Estimates, from a fitted model

For each compound: ML-estimated band-gap energy [electron volts]; ML-estimated formation energy [eV/at.]
Ag<sub>3</sub>Ba<sub>2</sub>NaS<sub>5</sub> | 1.3 -1.1
Ir<sub>0.993</sub>Co<sub>0.009</sub>Os<sub>0.006</sub>Sb<sub>0.993</sub>S<sub>0.993</sub> | 1.3 -0.59
orthorhombic FeGaP (No. 31) | 0.57 -0.48
Hf<sub>0.8</sub>Ti<sub>0.2</sub>Se<sub>3</sub> | 0.9 -1.2
cubic HS<sub>2</sub>Tl<sub>3</sub> (No. 227) | 1.4 -0.26
SnS<sub>0.31</sub>Se<sub>1.69</sub> | 1.3 -0.45
CeTlSe4 | 1.2 -1.1
Cs<sub>2</sub>H<sub>6</sub>Se<sub>2</sub>C<sub>20</sub>F<sub>12</sub> | 3.1 -0.66
MgO<sub>4</sub>Rb<sub>6</sub> | 2.7 -1.5
CaP<sub>2</sub>S<sub>4</sub> | 2.8 -0.9
AlC<sub>2</sub>H<sub>6</sub>Te<sub>0.98</sub>O<sub>0.02</sub>Br<sub>3</sub> | 3.0 -0.46
Cs2Al2S(PS4)2 | 3.5 -1.1
Ti2Ag2Se5 | 0.35 -0.8
CdCs<sub>2</sub>Ge<sub>3</sub>O<sub>8</sub> | 4.4 -1.9
Zn<sub>0.2</sub>Hg<sub>0.8</sub>Se | 0.40 -0.33
Xe<sub>0.94</sub>Os<sub>0.06</sub> | 6.4 -0.37
O<sub>8</sub>TlVW<sub>2</sub> | 1.9 -2.1
GeSe<sub>4</sub>Zn<sub>2</sub> | 2.1 -0.64
Cl<sub>3</sub>Cs<sub>2</sub>F<sub>3</sub>Pt | 2.4 -1.9
Sr<sub>1.42</sub>Ba<sub>0.58</sub>V<sub>2</sub>O<sub>7</sub> | 3.0 -2.9
Ag<sub>2</sub>BaS<sub>4</sub>Ti | 1.7 -1.2
cubic SrPdO<sub>2.97</sub>S<sub>0.03</sub> (No. 221) | 1.2 -1.6
Re0.3Li0.7NCl4 | 2.2 -0.65
hexagonal NdO<sub>3</sub>Pr (No. 185) | 4.5 -3.7
BaDyMg<sub>2</sub>Sb<sub>3</sub> | 0.51 -0.9
Ag2SrGeSe4 | 1.4 -0.77
H<sub>2</sub>NiO<sub>11</sub>Te<sub>2</sub>Tl<sub>6</sub> | 2.4 -1.0
PH9ZnC3Cl2 | 5.2 -0.32
Sr2K0.08Ni0.92N2 | 1.1 -0.69
AgCuHgSnSe4 (I-4) | 0.59 -0.30
Dy<sub>2</sub>EuS<sub>4</sub> | 1.7 -2.4
TiZn2SO7 (P21) | 3.8 -2.1